Properties predicted by machine learning for known or invented materials (not first-principles results)

[ML-DFT-r2SCAN] Al with Pd in solid solution (750 K): segregation free energy at grain boundaries (ΔF_seg) = -0.4 eV
[ML-DFT-r2SCAN] Ru with Co in solid solution (750 K): segregation free energy at grain boundaries (ΔF_seg) = -0.3 eV
[ML-DFT-r2SCAN] Au with Fe in solid solution (550 K): segregation free energy at grain boundaries (ΔF_seg) = -0.1 eV
[ML-DFT-r2SCAN] Pd with Ca in solid solution (450 K): segregation free energy at grain boundaries (ΔF_seg) = -0.6 eV
[ML-DFT-r2SCAN] Ba in Ag at 600 K: segregation free energy at grain boundaries (ΔF_seg) = -1.4 eV
[ML-DFT-r2SCAN] Co with Mo in solid solution (450 K): segregation free energy at grain boundaries (ΔF_seg) = -0.3 eV
[ML-DFT-r2SCAN] Cu with Bi in solid solution (600 K): segregation free energy at grain boundaries (ΔF_seg) = -1.0 eV
[ML-DFT-r2SCAN] Sn in Ag at 900 K: segregation free energy at grain boundaries (ΔF_seg) = -0.1 eV
[ML-DFT-r2SCAN] Pt with In in solid solution (550 K): segregation free energy at grain boundaries (ΔF_seg) = -0.2 eV
[ML-DFT-r2SCAN] Mo with C in solid solution (850 K): segregation free energy at grain boundaries (ΔF_seg) = -2.2 eV
[ML-DFT-r2SCAN] Ag with F in solid solution (550 K): segregation free energy at grain boundaries (ΔF_seg) = -0.6 eV
[ML-DFT-r2SCAN] Zr in Ta at 600 K: segregation free energy at grain boundaries (ΔF_seg) = -0.5 eV